# Estimates from a network trained on simulations for known or invented materials (not calculations)

Sr2Ca4Ba [P3m1, trigonal] by ML-r²SCAN -> Young modulus 17 GPa
RbInSe2 [I41/amd] by ML-r2SCAN+rVV10 -> Young modulus 43 GPa
Hg8Mg15TcSe16S8 [P1, triclinic] by ML-r2SCAN+rVV10 -> Young modulus 40 GPa
Zr3Ta3B2C [P3m1, trigonal] by ML-r²SCAN -> Young modulus 271 GPa
NiAuIn2 [P-3m1, trigonal] by ML-r²SCAN -> Young modulus 76 GPa
Al2NiAs8PdAu8 [P21] by ML-r²SCAN -> Young modulus 66 GPa
IrTa3Os4 [I4/mmm, tetragonal] by ML-r²SCAN -> Young modulus 393 GPa
W6Mo2Cr [Fmmm, orthorhombic] by ML-r²SCAN -> Young modulus 386 GPa
TiMnIrSn [F-43m, cubic] by ML-r²SCAN -> Young modulus 115 GPa
NdFeSc4 [Pmma] by ML-r²SCAN -> Young modulus 72 GPa
Ho8Ni3Ru21C8 [Pm-3m, cubic] by ML-r²SCAN -> Young modulus 280 GPa
HfTiNi4Ge2Pt4 [Cm, monoclinic] by ML-r²SCAN -> Young modulus 193 GPa
ZrSc5In6Ga6Ni [P21/m, monoclinic] by ML-r²SCAN -> Young modulus 117 GPa
Mg2TiNbN4 [P2/m, monoclinic] by ML-r²SCAN -> Young modulus 393 GPa
Mg5Ag4In [Fm-3m] by ML-r²SCAN -> Young modulus 67 GPa
Ir5CuMg3 [I4mm] by ML-r²SCAN -> Young modulus 227 GPa